Values estimated by a neural network for materials that may not exist (not simulated directly).

Calculations on Zr₉Tl₃Ni₅Bi₃B₁₅ (#174) with ML-r2SCAN yield an estimated band gap of 0.00 eV.
With ML-r2SCAN, we obtain for CaYIn3Ga (Pmmm) a plasma frequency of 4.84 eV.
Calculations on a (010)-oriented surface of HfPt₂Pd₂ (#65) with an ML model of the study of adsorption in HSE06 (starting from r²SCAN+rVV10's structures) yield an adsorption energy of S by HSE06 of -1.07 eV.
Calculations on Y₃Fe₉Si₃Bi₄C₂ (#109) with ML-r2SCAN yield a plasma frequency of 1.51 eV.
With ML-r2SCAN, we obtain for a-Ge–Sb–Te–Se (19 at.% Ge, 9 at.% Sb, 23 at.% Te and 49 at.% Se) (remark: a learned potential made the glass) a static dielectric constant of 14.6.
Calculations on BeO (101̄0) covered by Ga (010) with ML-r²SCAN+rVV10 with HSE06 band edges yield an electron barrier of 5.27 eV.
With ML-r2SCAN, we obtain for the (20-21) surface of Zn3Pt9Au2 (P-6m2) a work function of 5.27 eV.
With ML-r2SCAN, we obtain for a-ZrLaHfOx (Zr:La:Hf = 52:27:21) (remark: a learned potential made the glass) a static dielectric constant of 23.4.
With ML-r²SCAN+rVV10, we obtain for InSb₃S₆ (#11) a formation energy of -0.41 eV per atom.
With ML-r2SCAN, we obtain for the (110) surface of LiLaC (F-43m) an ionization potential of 2.51 eV.
Calculations on Ag (100)/InTaO₄ (010) with ML-r²SCAN+rVV10 (remark: this method failed a lab check) yield a work of separation of 1.05 J/m².
Calculations on Cs₂LiCr₃F₁₂ (#166) with ML-r²SCAN+U yield a hole mass of 12.9 m_e.
Calculations on KAgZrS₃ (#75) with ML-r²SCAN and r²SCAN+rVV10 yield an electronic permittivity of 6.40.
With ML-HSE06 on a learned potential's paths, we obtain for F vacancy diffusion in Rb₂AcF₅ (#63) (ion charge: -1, path: the easiest) a migration barrier of 0.23 eV.
Calculations on Sc5Bi13 (Immm) with ML-r2SCAN yield a plasma frequency of 3.66 eV.
With an ML model of a learned potential, we obtain for a-LaSiGaOx (La:Si:Ga = 46:30:24) a density of 4.81 g/cm³.